Estimated by a model fitted to DFT

With ML-HSE06, we obtain for In on Hf's site next to Sr on Hf's site in polar orthorhombic HfO2 a stabilization energy of the pair in In_Hf(-1) + Sr_Hf(0) → In_Hf–Sr_Hf(-1) of 0.46 eV.

Calculations on interstitial Ta atoms, q = +3 in ZnS (zinc-blende) with estimated HSE06 yield a long-range migration barrier of 1.34 eV.

With surrogate HSE06, we obtain for a nearest-neighbor pair of an O interstitial and substitutional N on the O sublattice in monoclinic Ga2O3 a fixed-charge binding energy for N_O(+1) + O_i(0) → N_O–O_i(+1) of 1.26 eV.

Calculations on the Si_O-V_Zr complex in baddeleyite (ZrO2) with estimated HSE06 (remark: shallow levels aren't counted) yield a transition level above valence band (+4/+2) of 2.22 eV.